YMnSeO$_{6}$ [C2/c], 300 K
functional: ML-r2SCAN+U
lattice contribution to thermal conductivity in the isotopically pure limit: 8.2 W/(m·K)

MnBr$_{2}$ (2L)
functional: ML-r2SCAN+rVV10
remark: this method failed a lab check
work of separation W$_{sep}$: 0.195 J/m²

GaSb/In$_{0.375}$Al$_{0.625}$As heterojunction, strained to InP (001)
functional: ML-HSE06 with spin–orbit coupling
remark: this method failed a lab check
barrier height for electrons going from GaSb to In$_{0.375}$Al$_{0.625}$As: -0.21 eV

Zr$_{2}$GaSb$_{3}$ [P-4m2], (112)-oriented surface
functional: ML-r2SCAN+rVV10
work function: 4.41 eV

Cr$_{3}$AsS$_{4}$ [Pmn2$_{1}$], $\mathrm{Cr_{i}}$ diffusion, ion charge: 1, path: the easiest
functional: ML-r2SCAN on a learned potential's paths
diffusion energy barrier: 1.04 eV

Y$_{2}$AlIn$_{3}$Se$_{6}$ [C2/m]
functional: ML-DFT-HSE06
electronic part of the relative permittivity (ε$_{el}$): 9.1

LiTaSiO$_{5}$ [Pnma], $\mathrm{Va_{Si}}$ (q = 0) center, Si-rich
functional: ML-r2SCAN+rVV10
formation enthalpy: 13.02 eV

Sr$_{2}$MgSi$_{2}$N$_{2}$ [P2$_{1}$/m], (10-1)-oriented surface
functional: ML-DFT-r2SCAN
work function: 2.60 eV

orthorhombic GeAsSe (001) with a cubic CdS (110) overlayer
functional: ML-r2SCAN+rVV10
remark: this method failed a lab check
W$_{sep}$: 0.26 J/m²

KS$_{2}$O$_{4}$ [P2$_{1}$/c]
functional: ML-DFT-r2SCAN
effective mass of electrons: 14.5 m₀

Er$_{8}$ZnAs$_{3}$ [P6$_{3}$mc]
functional: ML-DFT-r2SCAN
G-modulus: 36.0 GPa

Sc$_{4}$Hf$_{3}$O$_{12}$ [P1]
functional: ML-DFT-HSE06
electronic part of the relative permittivity (ε$_{el}$): 4.17

56Ta$_{2}$O$_{5}$–44Al$_{2}$O$_{3}$ glass (mol%)
functional: ML-r2SCAN with HSE06's shift
remark: a learned potential made the glass; this method failed a lab check
estimated band gap energy by the Tauc method: 4.87 eV

AgPd$_{5}$Pt$_{3}$Au [I4/mmm]
functional: ML-DFT-r2SCAN
G-modulus: 55 GPa

MgS/GaAs$_{0.75}$Sb$_{0.25}$ heterojunction, strained to GaAs (001)
functional: ML-HSE06 with spin–orbit coupling
remark: this method failed a lab check
barrier height for electrons going from MgS to GaAs$_{0.75}$Sb$_{0.25}$: -0.51 eV

BaTeS$_{3}$ [Pnma]
functional: ML-DFT-HSE06
electronic part of the relative permittivity (ε$_{el}$): 5.62

WAsO$_{3}$F [P2$_{1}$/c], interchange of one F atom and one O atom, charge: 0
functional: ML-r2SCAN+rVV10
antisite pair formation energy (nearby sites): 1.11 eV

(112)-oriented CePd2Ge2 surface [I4/mmm, no. 139]
functional: ML-DFT-r2SCAN
surface formation energy: 1.13 J/m²

Au$_{7}$GeTcSb$_{7}$F$_{48}$ [P-4]
functional: ML-r2SCAN+rVV10
effective mass of electrons: 7.5 m₀

K$_{0.5}$Ag$_{0.5}$NbO$_{3}$/PbZr$_{0.5}$Sn$_{0.5}$O$_{3}$ heterojunction, strained to NdScO$_{3}$ (001)
functional: an ML model of a dielectric-dependent hybrid with spin–orbit coupling
remark: this method failed a lab check
barrier height for holes going from K$_{0.5}$Ag$_{0.5}$NbO$_{3}$ to PbZr$_{0.5}$Sn$_{0.5}$O$_{3}$: -0.31 eV

Ca$_{4}$Pd$_{3}$ [R-3m], $\mathrm{Va_{Ca}}$ (q = 0) center, Ca-rich
functional: ML-DFT-PBEsol
formation enthalpy: 1.75 eV

Tl3AsSe3 [P213]
functional: ML-r2SCAN+rVV10
estimated VBM–CBM gap: 1.18 eV

La$_{2}$Pd$_{2}$Sn [P4/mbm], (311)-oriented surface
functional: ML-DFT-r2SCAN
work function: 3.20 eV

HfPtSi$_{2}$ [Cmcm], (510)-oriented surface
functional: an ML model of the study of adsorption in HSE06 (starting from r2SCAN's structures)
CO adsorption energy (HSE06): -1.18 eV